Estimated by a model fitted to DFT

Q: What does ML-r²SCAN+rVV10 give for P4/nmm Ta2Se(001) on R-3m MoB2(01-12)?
A: The work of separation is 1.17 J/m².

Task: estimate the ML-r²SCAN+rVV10 result for hexagonal LaGa₂ (101̄1) deposited on tetragonal AgInS₂ (110) (remark: this method failed a lab check: work of separation).
Answer: work of separation 1.45 J/m²

Task: estimate the ML-r²SCAN+rVV10 result for rhombohedral LiPb (011̄2) deposited on orthorhombic SiSe₂ (010) (remark: this method failed a lab check: work of separation).
Answer: work of separation 0.31 J/m²

Q: What does ML-r²SCAN+rVV10 give for hexagonal La₁₀Si₈O₃ (101̄0) deposited on hexagonal close-packed Os (0001)?
A: The work of separation is 3.49 J/m².

Q: What does ML-r²SCAN+rVV10 give for the interface between CuAu (101) and MoSi-terminated Mo₃Si (001) (A15 structure) (remark: this method has passed no lab check, and failed one on pairs that react)?
A: The work of separation is 3.17 J/m².

Task: estimate the ML-r²SCAN+rVV10 result for trigonal CaZn₂P₂ (0001) deposited on trigonal MgBr₂ (0001).
Answer: work of separation 0.35 J/m²

Task: estimate the ML-r²SCAN+rVV10 result for rutile-type RuO₂ (110) deposited on tetragonal NbRu (101).
Answer: work of separation 4.31 J/m²

Task: estimate the ML-r²SCAN+rVV10 result for tetragonal Ni₃P (110) deposited on bcc Cr (100).
Answer: work of separation 3.82 J/m²

Q: What does ML-r²SCAN+rVV10 give for rutile-type RuO₂ (110) deposited on tetragonal K₂PdCl₄ (001) (remark: this method failed a lab check: work of separation)?
A: The work of separation is 0.32 J/m².

Q: What does ML-r²SCAN+rVV10 give for Pmmn CuTe(001) on Fm-3m NaBr(100) (remark: this method failed a lab check: work of separation)?
A: The work of separation is 0.18 J/m².

Task: estimate the ML-r²SCAN+rVV10 result for Na(110) on W2C(101) (ζ-Fe2N structure) (remark: this method has passed no lab check, and failed one on pairs that react).
Answer: work of separation 1.42 J/m²

Task: estimate the ML-r²SCAN+rVV10 result for orthorhombic ZrPtGe (001) deposited on tetragonal Ni₂B (101).
Answer: work of separation 3.75 J/m²